Estimated by a model fitted to DFT

When vacancy-mediated N diffusion in HfO2 (P21/c) (monoclinic, on O's site, paired with a vacancy of O, charge -1) is calculated with ML-HSE06, the activation energy for migration is 3.36 eV.